Approximate values: calculated results with some random noise added.

Evaluating the ΔE_seg (bulk Ge → interface) for substitutional P on Ge or Si sites at the Ge/Si(001) interface (1.69×10¹⁴ per cm²) with approximate DFT-HSE06 gives about -0.26 eV.
Note on Al in place of Ga or In at the interface of In0.5Ga0.5P on GaAs(001) (1.56×10¹⁴ per cm²): energy of segregation to the interface from within GaAs with approximate DFT-HSE06 is -0.10 eV.
If approximate DFT-HSE06 is used for Pb in place of Ge at the interface of GaAs on Ge(001) (1.55×10¹⁴ per cm²), the resulting ΔE_seg (bulk Ge → interface) is about -0.21 eV.
We consider Br_i at the Ge/Si(001) heterointerface (0.84×10¹⁴ per cm²), for which the approximate DFT-r2SCAN ΔE_seg (bulk Ge → interface) is 0.0 eV.
For substitutional Cd on the Ga or In site at the In₀.₅Ga₀.₅As/InP(001) heterointerface (1.43×10¹⁴ per cm²), approximate DFT-r2SCAN gives the energy of segregation to the interface from within In₀.₅Ga₀.₅As as 0.05 eV.
At the approximate DFT-r2SCAN level, the energy of segregation to the interface from within AlN for Bi_N at the AlN/GaN(0001) interface (0.71×10¹⁴ per cm²) is -1.8 eV.
When substitutional Cd on the Al, Ga or In site at the In₀.₅Al₀.₅P/In₀.₅Ga₀.₅P(001) heterointerface (1.55×10¹⁴ per cm²) is treated with approximate DFT-HSE06, the energy of segregation to the interface from within In₀.₅Ga₀.₅P is 0.08 eV.
The value we adopt for the approximate DFT-HSE06 energy of segregation to the interface from within GaSb of Cu as an interstitial at the interface of InAs on GaSb(001) (1.33×10¹⁴ per cm²) is -0.2 eV.
Within approximate DFT-HSE06, the ΔE_seg (bulk Si → interface) for Bi substituting for Ge or Si at the Si₀.₇₅Ge₀.₂₅/Si(110) heterointerface (1.19×10¹⁴ per cm²) (remark: the alloy is an ordered stand-in) comes to about 0.04 eV.
Using approximate DFT-r2SCAN, we find that the ΔE_seg (bulk Si → interface) for B substituting for Ge or Si at the Si₀.₇₅Ge₀.₂₅/Si(110) heterointerface (1.19×10¹⁴ per cm²) (remark: the alloy is an ordered stand-in) is about -0.15 eV.
Approximate DFT-r2SCAN | Sb in place of As at the interface of In0.25Ga0.75As on GaAs(001) (0.78×10¹⁴ per cm²) | energy of segregation to the interface from within GaAs | about -0.07 eV
What does approximate DFT-r2SCAN give for the energy of segregation to the interface from within GaAs of substitutional N on the As or P site at the In₀.₅Ga₀.₅P/GaAs(001) heterointerface (1.56×10¹⁴ per cm²)? -0.21 eV.
Result for O_N at the Al₀.₂₅Ga₀.₇₅N/GaN(0001) interface (0.95×10¹⁴ per cm²), approximate DFT-r2SCAN level, energy of segregation to the interface from within GaN: about 0.1 eV.
Estimated ΔE_seg (bulk Si → interface) for substitutional C on Ge or Si sites at the Ge/Si(001) interface (1.69×10¹⁴ per cm²) (approximate DFT-HSE06): -0.05 eV.
We report the approximate DFT-r2SCAN ΔE_seg (bulk Si → interface) for substitutional Se on Ge or Si sites at the Ge/Si(001) interface (1.69×10¹⁴ per cm²) as about -0.1 eV.
The approximate DFT-r2SCAN functional places the energy of segregation to the interface from within Si₀.₅Ge₀.₅ for In substituting for Ge or Si at the interface between Si₀.₅Ge₀.₅ and the Ge(001) substrate (1.55×10¹⁴ per cm²) (remark: the alloy is an ordered stand-in) at about -0.2 eV.
